ML estimates (not simulated directly):

When the (112̄1) surface plane of TiZn₂ (P6₂22) is calculated with ML-DFT (r2SCAN), the surface formation energy is 1.65 J m⁻².